Estimated by a model fitted to DFT

Formula & Space group & System & Method & Binding energy at E_F = the conduction band's bottom [eV] \\
\hline
polar orthorhombic HfO2 & Pca21 & nearest-neighbour pair of Re occupying one Hf site and an extra Cu atom between lattice sites & estimated HSE06 & -0.04 \\